ML-r²SCAN+rVV10 predicts that a neutral antimony monovacancy (VSb) in CsPd2Sb2 in C2/m (Sb-rich conditions) has a change of net moment of 0.00 μB.
ML-DFT-r2SCAN gives a neutral Ga vacancy in Ir3Ga7 in Im-3m (Ga-rich) a change of net moment of 0.00 μB.